This document contains no calculations or measurements, only machine-learned estimates of what each named method would give. Some random noise has been added.

The ML-r²SCAN number for the work of separation after relaxation of Al$_3$Sc (111) on TaN (001) (rock salt structure) with 7.6 S atoms per square nanometre where the two meet (remark: not checked against measurements) is 1.09 J m-2.
The predicted binding energy (positive means attraction) for neutral defects for vanadium in an interstitial position next to Pt in an interstitial position in monoclinic indium gallium zinc oxide InGaZnO₄ (P2/m, an ordered alloy), using ML-HSE06, is 0.6 eV.
With exchange and correlation described by ML-r2SCAN+rVV10, the relaxed separation energy per unit area for Al$_2$O$_3$ (11$\bar{2}$0) (corundum structure) coated with Ni (111), with an amount of B equivalent to 0.43 ML at the boundary (remark: this method failed a lab check: a work of adhesion's change between two substrates) is about 2.0 J m-2.
Note on B occupying one Si site placed at the PdSn$_3$-on-Si (001) interface (remark: an idealized interface): segregation energy (final minus initial energy as the dopant leaves the semiconductor interior for the best interface site) with ML-r²SCAN is about -0.51 eV.
With the ML-r²SCAN functional, the work of separation for the Au (111)/MoN-terminated MoN (11$\bar{2}$0) (δ-MoN type) junction incorporating Cl at a dose of 1.2e15 cm^-2 (remark: not checked against measurements) works out to about 0.7 J m-2.
ML-HSE06 predicts the binding energy (positive if they attract) (between neutral defects) for the tantalum-bismuth pair (Ta_i–Bi_S) in 2H-WS2 (P63/mmc) to be 0.69 eV.
The ML-r²SCAN prediction for the interface segregation energy (referenced to the dopant inside the semiconductor, negative if the best interface site attracts it) of one Nb atom in an interstitial position where Zn meets Si (111) (remark: an idealized interface) is -1.9 eV.
In the case of interstitial B at the buried interface of PtGe$_2$-covered Si (110) (remark: an idealized interface), the segregation energy per dopant atom from ML-r²SCAN is about -3.45 eV.
Within the ML-HSE06 approximation, the neutral-interstitial binding energy for one Al atom in an interstitial position trapped by the vacancy-centred Se2V cluster in diamond-cubic Ge (Fd-3m, no. 227) takes the value about 3.66 eV.
At the ML-HSE06 level, the E_bind (positive means attraction) for neutral defects for a complex of a P substitutional and a Pt substitutional (P_Ge–Pt_Ge) in Ge is 1.8 eV.
Q: What is the ML-r²SCAN energy of segregation (dopant at the optimal interface site minus dopant in the semiconductor) for the NbGe$_2$/Si (001) interface with an extra Ni atom between lattice sites (remark: an idealized interface)? A: -1.5 eV.
Evaluating the segregation energy (best interface site versus semiconductor bulk, negative values favour pile-up) for a single Al interstitial in the interfacial region of PdSi/Ge (111) (remark: an idealized interface) with ML-r²SCAN gives about -3.29 eV.
Entry for Re on Si's site next to interstitial Fe in diamond cubic Si (Fd-3m): ML-HSE06 binding energy (positive if they attract) (between neutral defects) = 1.6 eV.
For reference, the ML-HSE06 binding energy (positive if they attract) (between neutral defects) for a pair made of Co at an interstitial site and Na at an interstitial site (Co_i–Na_i) in aluminum nitride (AlN) is 1.59 eV.
Q: What is the ML-r2SCAN+rVV10 impurity-modified work of separation for an interface holding Cl at a dose of 6.0e14 cm^-2 between Pb (111) and ZrO$_2$ ($\bar{1}$11) (baddeleyite structure) (remark: this method failed a lab check: a work of adhesion's change between two substrates)? A: 0.8 J m-2.
Within the ML-HSE06 approximation, the binding energy (neutral pair from neutral constituents, energy cost of separating the pair) for a vacancy of N next to interstitial Na in wurtzite AlN (P63mc) takes the value 2.7 eV.
Our ML-r2SCAN+rVV10 estimate of the separation energy per unit area (after relaxation, impurity kept on the side that minimizes the energy) for the Nb (110)/TiAl-terminated Ti$_3$AlC (111) (antiperovskite type) interface with S impurities at 8.9e14 cm⁻² (remark: this method has passed no lab check, and failed one on pairs that react) is 2.8 J m-2.
